# Surrogate-model predictions for known or invented materials (not simulated directly)

Calculations on SrAg2SnSi (I4mm) with ML-r2SCAN yield a formation energy with spin-orbit coupling of -0.34 eV/atom. Calculations on NpSc2Rb2Se6 (C2/m, No. 12) with ML-r2SCAN+rVV10 yield a formation energy with spin-orbit coupling of -1.82 eV/atom.